Estimated by a model fitted to DFT

{"formula": "film of InGaN2(100) [wurtzite (11-20)] on InP(110)", "xc": "surrogate r²SCAN+rVV10", "work of separation [J/m²]": 1.43}
{"formula": "film of Co2MnGa(100) on Y3GaO6(110)", "xc": "surrogate r²SCAN+rVV10", "remark": "this method failed a lab check: work of separation", "work of separation [J/m²]": 1.45}
{"formula": "film of ZrRh3(111) on CuCl(110)", "xc": "surrogate r²SCAN+rVV10", "remark": "this method failed a lab check: work of separation", "work of separation [J/m²]": 1.65}
{"formula": "film of Ta2Si(211) on TbHg(111)", "xc": "surrogate r²SCAN+rVV10", "work of separation [J/m²]": 2.95}
{"formula": "film of ZnF2(100) on GaSb(100)", "xc": "surrogate r²SCAN+rVV10", "work of separation [J/m²]": 0.43}
{"formula": "NiAl(110)/TaB(101)", "xc": "surrogate r²SCAN+rVV10", "remark": "this method has passed no lab check, and failed one on pairs that react", "work of separation [J/m²]": 3.5}
{"formula": "film of Hf2Si(001) on RuO2(110)", "xc": "surrogate r²SCAN+rVV10", "work of separation [J/m²]": 5.67}
{"formula": "film of IrO2(110) on NaCl(100)", "xc": "surrogate r²SCAN+rVV10", "remark": "this method failed a lab check: work of separation", "work of separation [J/m²]": 0.89}
{"formula": "film of W2B(001) on Au(110)", "xc": "surrogate r²SCAN+rVV10", "work of separation [J/m²]": 3.73}
{"formula": "film of rhombohedral Al2O3(01-12) on Ba2PCl(0001)", "xc": "surrogate r²SCAN+rVV10", "work of separation [J/m²]": 0.58}
{"formula": "film of Ti2GaC(0001) on SrPd2(111)", "xc": "surrogate r²SCAN+rVV10", "work of separation [J/m²]": 2.57}
{"formula": "film of HoS(100) on YMg(100)", "xc": "surrogate r²SCAN+rVV10", "work of separation [J/m²]": 1.81}